Machine-learning estimates, not calculations

1. ZB GaAs, interstitial Li beside Hf substituting for Ga: surrogate HSE06 binding energy with pair and constituents neutral -0.01 eV
2. Hf0.5Zr0.5O2 in hafnia's polar orthorhombic form, with Hf and Zr in alternate (001) planes, substitutional Ga on the Hf sublattice next to interstitial O: ML-estimated HSE06 neutral complex dissociation energy 0.85 eV